| Crystal | Theory | Remark | Result |
|---|---|---|---|
| melt-quenched amorphous strontium silicon oxynitride (Si/(Sr+Si) = 0.13, N/(N+O) = 0.08) | ML-HSE06 | a learned potential made the glass | predicted Eg including tail states 3.0 eV |
| melt-quenched amorphous tantalum aluminum lanthanum oxynitride (Al/(Ta+Al+La) = 0.16, La/(Ta+Al+La) = 0.14, N/(N+O) = 0.16) | ML-HSE06 | a learned potential made the glass | predicted Eg including tail states 3.9 eV |
| amorphous Mg52As48 oxynitride with 12% N | ML-HSE06 | a learned potential made the glass | predicted Eg including tail states 4.0 eV |
| melt-quenched amorphous Se0.7As0.23S0.07 | ML-r²SCAN+D3 | a learned potential made the glass | predicted band gap excluding tail states 1.6 eV |
| melt-quenched amorphous Se0.47Ge0.33As0.16Ga0.04 | ML-r²SCAN+D3 | a learned potential made the glass | predicted band gap excluding tail states 1.5 eV |
| melt-quenched amorphous Te0.54As0.26Sb0.12Al0.08 | ML-r²SCAN+D3 | a learned potential made the glass | predicted band gap excluding tail states 1.1 eV |
| a-SiO₂–Y₂O₃–MgO–La₂O₃ (60.9 mol% SiO₂, 18 mol% Y₂O₃, 14.9 mol% MgO, 6.2 mol% La₂O₃) | ML-HSE06 | a learned potential made the glass | predicted Eg including tail states 5.7 eV |
| melt-quenched amorphous Te0.72Si0.16Se0.12 | ML-r²SCAN+D3 | a learned potential made the glass | predicted band gap excluding tail states 1.1 eV |
| melt-quenched amorphous magnesium silicon oxynitride (Si/(Mg+Si) = 0.3, N/(N+O) = 0.2) | ML-r²SCAN | a learned potential made the glass | predicted Eg including tail states 3.0 eV |
| melt-quenched amorphous silicon aluminum oxynitride (Al/(Si+Al) = 0.21, N/(N+O) = 0.36) | ML-HSE06 | a learned potential made the glass | predicted Eg including tail states 4.7 eV |
| melt-quenched amorphous silicon titanium oxynitride (Ti/(Si+Ti) = 0.21, N/(N+O) = 0.4) | ML-HSE06 | a learned potential made the glass | predicted Eg including tail states 3.0 eV |
| melt-quenched amorphous Te0.51S0.29Ge0.14As0.06 | ML-r²SCAN+D3 | a learned potential made the glass | predicted band gap excluding tail states 1.2 eV |